# Machine-learning estimates for materials that may not exist (not simulated directly)

1. film of Cu<sub>3</sub>Sn(100) on trigonal La<sub>2</sub>O<sub>3</sub>(0001): ML-r2SCAN+rVV10 (remark: this method failed a lab check) work of interfacial separation 0.79 J m⁻²